Approximate values from a learned model for materials that may not exist (not calculations)

With ML-r2SCAN shifted to the HSE06 gap, we obtain for AcSeO$_4$F (space group C2/m) a refractive index for 589 nm light polarised parallel to the c-axis of 1.65.

With ML-r2SCAN shifted to the HSE06 gap, we obtain for Li$_2$F$_3$ (space group Imma) a refractive index for 589 nm light polarised parallel to the c-axis of 1.72.

Calculations on Ag$_2$CdBr$_6$ (space group Pc) with ML-r2SCAN shifted to the HSE06 gap yield a refractive index for 589 nm light polarised parallel to the c-axis of 2.07.

With ML-r2SCAN shifted to the HSE06 gap, we obtain for Al6TeO12 (space group R-3) a refractive index for 589 nm light polarised parallel to the c-axis of 1.80.

With ML-r2SCAN shifted to the HSE06 gap, we obtain for PbTi2SnO6 (space group P4/mmm) a refractive index for 589 nm light polarised parallel to the c-axis of 2.71.

With ML-r2SCAN shifted to the HSE06 gap, we obtain for K6MoN4 (space group P42/nmc) a refractive index for 589 nm light polarised parallel to the c-axis of 2.17.

Calculations on Sr7H12Cl2 (space group P-6) with ML-r2SCAN shifted to the HSE06 gap yield a refractive index for 589 nm light polarised parallel to the c-axis of 1.93.

With ML-r2SCAN+rVV10 shifted to the HSE06 gap, we obtain for PbOF2 (space group Pca21) a refractive index for 589 nm light polarised parallel to the c-axis of 2.06.

With ML-r2SCAN shifted to the HSE06 gap + spin-orbit coupling, we obtain for Ba2Sr2Bi2Te (space group I4/mmm) a refractive index for 589 nm light polarised parallel to the c-axis of 3.51.

With ML-r2SCAN shifted to the HSE06 gap, we obtain for K$_2$PdN$_2$O$_4$Cl$_2$ (space group Cmce) a refractive index for 589 nm light polarised parallel to the c-axis of 1.91.

With ML-r2SCAN shifted to the HSE06 gap, we obtain for CsScF4 (space group Cmcm) a refractive index for 589 nm light polarised parallel to the c-axis of 1.47.

With ML-r2SCAN+U shifted to the HSE06 gap, we obtain for NiGeNbO$_6$ (space group P4$_2$nm) a refractive index for 589 nm light polarised parallel to the c-axis of 3.09.

Calculations on Sn$_2$Zn$_3$Ca$_3$Ge$_4$N$_{12}$ (space group C2/c) with ML-r2SCAN shifted to the HSE06 gap yield a refractive index for 589 nm light polarised parallel to the c-axis of 2.37.

With ML-r2SCAN shifted to the HSE06 gap, we obtain for V$_4$Ga$_2$O$_9$ (space group P$\bar{3}$c1) a refractive index for 589 nm light polarised parallel to the c-axis of 2.44.

With ML-r2SCAN+rVV10 shifted to the HSE06 gap, we obtain for C5H6N2 (space group P212121) a refractive index for 589 nm light polarised parallel to the c-axis of 1.80.

With ML-r2SCAN shifted to the HSE06 gap + spin-orbit coupling, we obtain for PaTlB$_4$MoO$_{12}$ (space group C2/c) a refractive index for 589 nm light polarised parallel to the c-axis of 1.90.

Calculations on LaHICl (space group R3m) with ML-r2SCAN+rVV10 shifted to the HSE06 gap yield a refractive index for 589 nm light polarised parallel to the c-axis of 2.11.

Calculations on barium metaniobate (space group P$\bar{3}$1m) with ML-r2SCAN shifted to the HSE06 gap yield a refractive index for 589 nm light polarised parallel to the c-axis of 1.96.

With ML-r2SCAN+rVV10 shifted to the HSE06 gap, we obtain for C$_5$H$_4$SCl (space group Fdd2) a refractive index for 589 nm light polarised parallel to the c-axis of 1.91.

With ML-r2SCAN+U+rVV10 shifted to the HSE06 gap, we obtain for CoO2 (space group P63mc) a refractive index for 589 nm light polarised parallel to the c-axis of 2.52.

With ML-r2SCAN+rVV10 shifted to the HSE06 gap, we obtain for Sc$_2$Te$_2$Se (space group R$\bar{3}$m) a refractive index for 589 nm light polarised parallel to the c-axis of 3.63.

With ML-r2SCAN+U shifted to the HSE06 gap, we obtain for VGa$_4$LiO$_8$ (space group C2/m) a refractive index for 589 nm light polarised parallel to the c-axis of 1.91.

With ML-r2SCAN+rVV10 shifted to the HSE06 gap, we obtain for K$_{3}$PRbS$_{6}$ (space group Pm) a refractive index for 589 nm light polarised parallel to the c-axis of 1.97.

Calculations on Co$_6$SrO$_{11}$ (space group P6$_3$/mmc) with ML-r2SCAN+U shifted to the HSE06 gap yield a refractive index for 589 nm light polarised parallel to the c-axis of 3.57.